Surrogate-model predictions

P6₃/mmc Co (0001) covered by Fm3̄m Th (100); ML-r2SCAN+rVV10; work of separation 3.7 J/m²
Fm3̄m Pd (100) covered by Pm3̄m PrB₆ (111); ML-r2SCAN+rVV10; work of separation 3.1 J/m²
P42/mnm CrO2(100) on P-31m Ta2N(11-2-1); ML-r2SCAN+rVV10; work of separation 3.2 J/m²
F-43m CdS(100) on P63/mmc LaSeF(10-10); ML-r2SCAN+rVV10; work of separation 0.8 J/m²
thortveitite-structured Sc₂Si₂O₇ (110)/Ca (111) interface; ML-r2SCAN+rVV10 (remark: this method failed a lab check: a work of adhesion's change between two substrates); work of separation 1.1 J/m²
Pm-3n Nb3Sn(110) on Fm-3m Pd(100); ML-r2SCAN+rVV10; work of separation 5.1 J/m²
P63/mmc NiSb(10-10) on R-3m PdCoO2(01-12); ML-r2SCAN+rVV10; work of separation 1.1 J/m²
P4/nmm WO₃ (001) covered by P4̄2₁m BaSe₃ (001); ML-r2SCAN+rVV10; work of separation 0.6 J/m²